# ML estimates for possibly hypothetical materials

ML-r²SCAN+rVV10 predicts that Ni2B(211) with a TaS2(0001) overlayer has a contact potential difference (CPD) of 0.82 eV.
ML-r2SCAN meta-GGA predicts that Ac3Ce4Au2S6O11 [#65] has a theoretical density of 7.08 g/cm3.